Surrogate-model predictions

{"compound": "cubic BAs", "space_group": "F-43m, no. 216", "system": "N_As–C_B pair", "method": "ML-predicted HSE06 hybrid DFT", "remark": "shallow levels aren't counted", "transition level above valence band (+1/0) [eV]": 0.42}
{"compound": "cubic diamond (C)", "system": "O_i–As_C pair", "method": "ML-HSE06 hybrid DFT", "remark": "shallow levels aren't counted", "transition level above valence band (+1/-1) [eV]": 2.69}
{"compound": "monoclinic HfO2", "space_group": "P21/c, no. 14", "system": "La_Hf–F_O pair", "method": "surrogate HSE06 hybrid DFT", "remark": "shallow levels aren't counted", "transition level above valence band (0/-2) [eV]": 5.6}
{"compound": "ZrHfO4", "space_group": "Pc, no. 7", "system": "Se_O–Sc_Hf pair, an ordered alloy", "method": "ML-estimated HSE06 hybrid DFT", "remark": "shallow levels aren't counted", "transition level above valence band (+7/+5) [eV]": 0.69}